Machine-learning estimates, not calculations

According to surrogate r²SCAN+rVV10, P-6m2 TaN(10-11) on P63/mmc TaS2(0001) has a work of interfacial separation of 2.87 J/m^2.
At the surrogate r²SCAN+rVV10 level, Pnma LaLuO3(111) on F-43m InAs(110) shows a work of interfacial separation of 0.59 J/m^2.